Estimated by a model fitted to DFT

{"compound": "monoclinic ZrO2", "system": "Nb-on-Zr substitution as a nearest neighbour of Ag at a site normally held by Zr", "method": "estimated HSE06", "energy lowering upon pairing, Ag_Zr(0) + Nb_Zr(+1) → Ag_Zr–Nb_Zr(+1) [eV]": 0.21}
{"compound": "wurtzite ZnO", "system": "N at an O site next to a Sc_Zn substitution", "method": "ML-HSE06", "binding energy (positive if they attract) (between neutral defects) [eV]": 1.89}
{"compound": "wurtzite AlN", "space_group": "P63mc", "system": "Sn substituting for Al beside a Mo atom occupying an Al site", "method": "surrogate HSE06", "binding energy (attraction positive) for Mo_Al(+2) + Sn_Al(+1) → Mo_Al–Sn_Al(+3) [eV]": -1.01}
{"compound": "β-Ga2O3", "system": "Mo on Ga's site next to Sn on Ga's site", "method": "ML-predicted HSE06", "fixed-charge binding energy for Mo_Ga(0) + Sn_Ga(+1) → Mo_Ga–Sn_Ga(+1) [eV]": -0.03}
{"compound": "wurtzite GaN", "space_group": "P63mc", "system": "Mg on Ga's site next to Ti on Ga's site", "method": "ML-estimated HSE06", "binding energy of the 0 complex [eV]": 0.6}
{"compound": "2H-WS2", "space_group": "P63/mmc", "system": "Be on W's site next to C on W's site", "method": "ML-HSE06", "binding energy of the 0 complex [eV]": 0.77}
{"compound": "bixbyite Sc2O3", "system": "nearest-neighbor pair of a H_i interstitial and substitutional Y on the Sc sublattice", "method": "ML-estimated HSE06", "association energy for Y_Sc(0) + H_i(+1) → Y_Sc–H_i(+1) [eV]": 0.05}
{"compound": "4H-SiC", "system": "O at a site normally held by C and interstitial Be side by side", "method": "ML-estimated HSE06", "energy released by the reaction O_C(+2) + Be_i(0) → O_C–Be_i(+2) [eV]": 1.1}